Estimated by a model fitted to DFT

- monoclinic HfO2 (space group P21/c), Ag on Hf's site next to Mg on Hf's site: ML-predicted HSE06 hybrid DFT binding energy (positive if they attract) (Fermi level at the conduction band's bottom) -0.99 eV
- θ-Al2O3 (space group C2/m), C on O's site next to Lu on Al's site: ML-HSE06 hybrid DFT (remark: shallow levels aren't counted) transition level above valence band (+2/+1) 2.4 eV
- monoclinic ZrO2 (space group P21/c), In on Zr's site next to P on Zr's site: ML-predicted HSE06 hybrid DFT (remark: shallow levels aren't counted) transition level above valence band (-2/-4) 5.06 eV
- 3C-SiC (space group F-43m), S on C's site next to interstitial Na: ML-predicted HSE06 hybrid DFT (remark: shallow levels aren't counted) transition level above valence band (+3/+1) 1.93 eV